Machine-learning estimates for possibly hypothetical materials:

[ML-PBEsol] Hf2MoSi14Zr15 (Cccm, No. 66), (011) face: vacuum work function = 3.88 eV
[ML-r2SCAN+rVV10] HfTi4Ir (C2/m), (31-1) surface: vacuum work function = 4.14 eV
[ML-r2SCAN] Y2Cu2Tl (Cmmm), (010) surface: vacuum work function = 4.21 eV
[ML-r2SCAN] intermetallic ScZn2 (Fd-3m, No. 227), (100) face: vacuum work function = 3.63 eV
[ML-r2SCAN+rVV10] AsNiP2Si (Cm, No. 8), (110) face: vacuum work function = 5.06 eV
[ML-r2SCAN] indium copper ruthenium oxide (In8CuRuO10) (Pnma, No. 62), (112) face: vacuum work function = 4.45 eV
[ML-r2SCAN+rVV10] zirconium titanium nitride (ZrTi2N2) (P-3m1, No. 164), (01-11) face: vacuum work function = 3.23 eV
[ML-r2SCAN] Au2CaAl (F-43m), (311) surface: vacuum work function = 3.17 eV